Estimates, from a fitted model

For each compound: ML-estimated bulk modulus B [GPa]; ML-estimated mean atomic volume [Å³/atom]; ML-estimated formation enthalpy [eV/atom]; ML-estimated total thermal conductivity [W/m·K]; ML-estimated Debye temperature [K]
RbPrO2: 75, 18.9, -2.9, 2.6, 320
Ni₁.₂₂Sr₀.₇Ti₁.₀₄O₄: 143, 11.1, -2.6, 2.8, 511
Fe2Mn3O8: 157, 10.6, -1.9, 4.9, 519
BiLaO₃: 74, 16.5, -2.5, 1.4, 264
Sr₂CuTe₀.₇Mo₀.₃S₆: 40.6, 23, -1.1, 0.75, 252
strontium lutetium oxide: 128, 14.0, -3.7, 2.6, 388
N₀.₀₁P₀.₉₉: 25.5, 20, -0.02, 19, 305
N₅Nb₃: 287, 10.7, -1.0, 12, 614
Cl₃FeO₉: 22.8, 14.6, -0.30, 2.5, 266
MoZrInRh: 168, 17.5, -0.48, 18, 306
CeInS₃: 70, 23, -1.6, 1.0, 273
Zn₀.₀₂Mn₀.₉₈Se: 49.0, 24, -0.8, 4.3, 209
GdIO: 38.1, 25, -3.0, 2.7, 199
Mn0.94Co0.06Cr2O4: 201, 10.7, -2.3, 7.7, 558
Ru1.05Pd1.95P: 200, 13.7, -0.45, 13, 263
AuP₂Ta (Cmme): 149, 16.9, -0.45, 9, 289